Task: estimate the ML-r²SCAN result for the V3Zr–amorphous alumina interface (remark: a learned potential made the glass).
Answer: work of separation W_sep without relaxation 3.44 J m-2

Task: estimate the ML-r²SCAN result for the crystalline Ta3Al–amorphous alumina interface, interfacial oxygen 2 nm⁻² (remark: a learned potential made the glass).
Answer: work of separation W_sep without relaxation 2.69 J m-2

Q: What does ML-r²SCAN give for the Mo3Lu–amorphous hafnium oxide interface, interfacial oxygen 2 nm⁻² (remark: a learned potential made the glass)?
A: The work of separation W_sep without relaxation is 3.58 J m-2.

Task: estimate the ML-r²SCAN result for the Mo3Ta–amorphous zirconia interface, interfacial oxygen 4.5 nm⁻² (remark: a learned potential made the glass).
Answer: work of separation W_sep without relaxation 3.29 J m-2

Q: What does ML-r²SCAN give for the crystalline Zr3WN4–amorphous zirconia interface, interfacial oxygen 2 nm⁻² (remark: a learned potential made the glass)?
A: The work of separation W_sep without relaxation is 4.67 J m-2.

Task: estimate the ML-r²SCAN result for crystalline SrZr on amorphous SiO2 (remark: a learned potential made the glass).
Answer: work of separation W_sep without relaxation 3.14 J m-2

Task: estimate the ML-r²SCAN result for the CoAg–amorphous silica interface (remark: a learned potential made the glass).
Answer: work of separation W_sep without relaxation 0.16 J m-2

Task: estimate the ML-r²SCAN result for the PtTi–amorphous alumina interface (remark: a learned potential made the glass).
Answer: work of separation W_sep without relaxation 2.73 J m-2

Task: estimate the ML-r²SCAN result for the crystalline Hf3NbN4–amorphous alumina interface, interfacial oxygen 4.5 nm⁻² (remark: a learned potential made the glass).
Answer: work of separation W_sep without relaxation 4.60 J m-2

Q: What does ML-r²SCAN give for the W3V–amorphous hafnium oxide interface (remark: a learned potential made the glass)?
A: The work of separation W_sep without relaxation is 3.11 J m-2.

Q: What does ML-r²SCAN give for the crystalline SbAlC2–amorphous zirconia interface (remark: a learned potential made the glass)?
A: The work of separation W_sep without relaxation is 2.35 J m-2.

Task: estimate the ML-r²SCAN result for the crystalline Mo3Ir–amorphous zirconia interface, interfacial oxygen 2 nm⁻² (remark: a learned potential made the glass).
Answer: work of separation W_sep without relaxation 3.21 J m-2